Machine-learning estimates, not calculations

| Crystal | Method | Remark | Interface separation energy [J m-2] |
|---|---|---|---|
| La2O3(0001) [P-3m1] grown on RbTmO2(10-14) [R-3m] | ML-estimated r2SCAN+rVV10 | - | 0.93 |
| NbO(110) [Pm-3m] grown on NbN(100) [Fm-3m] | ML-estimated r2SCAN+rVV10 | - | 1.88 |
| PaIr3(100) [Pm-3m] grown on Co2MnAl(110) [Fm-3m] | ML-estimated r2SCAN+rVV10 | - | 4.69 |
| R-3m RbNdSe2(0001) on P-3m1 CaMg2As2(0001) | ML-estimated r2SCAN+rVV10 | - | 0.29 |
| RbIO3(11-20) [R3m] grown on LaTaO4(100) [P2_1/c] | ML-estimated r2SCAN+rVV10 | - | 0.78 |
| P63mc ZnO(10-10) on Pnma BaCO3(001) | ML-estimated r2SCAN+rVV10 | - | 1.09 |
| ZrTe(10-11) [P-6m2] grown on CdSe(11-20) [P6_3mc] | ML-estimated r2SCAN+rVV10 | this method failed a lab check: work of separation | 1.43 |
| Fd-3m HfMo2(110) on F-43m ZnS(110) | ML-estimated r2SCAN+rVV10 | this method failed a lab check: work of separation | 2.69 |
| Im-3m Ta(110) on Im-3m Cr(100) | ML-estimated r2SCAN+rVV10 | - | 3.55 |
| PrCd(100) [Pm-3m] grown on CuBSe2(101) [I-42d] | ML-estimated r2SCAN+rVV10 | this method failed a lab check: work of separation | 2.49 |
| Bi2Ir2O7(100) [Fd-3m] grown on HfO2(100) [Pca2_1] | ML-estimated r2SCAN+rVV10 | this method failed a lab check: work of separation | 1.43 |
| Ti2AlC(0001) [P6_3/mmc] grown on MgB9N(0001) [R-3m] | ML-estimated r2SCAN+rVV10 | this method failed a lab check: work of separation | 3.66 |